ML-r2SCAN+rVV10 gives TeSe3O (P1) a r2SCAN-BTE orientationally averaged lattice thermal conductivity at 300 K in the isotopically pure limit of 0.60 W/mK.
ML-r2SCAN predicts that Ga4GeAs2Se (I-4) (temperature: 300) has a r2SCAN-BTE orientationally averaged lattice thermal conductivity at 300 K in the isotopically pure limit of 14.6 W/mK.